Surrogate-model predictions

We ran ML-r2SCAN+rVV10 on LaRh$_{2}$ (110) on top of Pt$_{3}$Si (10$\bar{1}$) and found that its work of separation is 4.1 J/m².

We ran ML-r2SCAN+rVV10 on Be (0001) in contact with Ti-terminated Ti$_{5}$Si$_{3}$ (0001) (Mn5Si3 structure) (remark: this method has passed no lab check, and failed one on pairs that react) and found that its work of separation is 3.1 J/m².